CoInGe (P-4m2) by ML-r2SCAN → atomic volume 17.0 Å³/atom
ScMoB3 (Cmcm, no. 63) by ML-r2SCAN → single-crystal elastic constant C13 117 GPa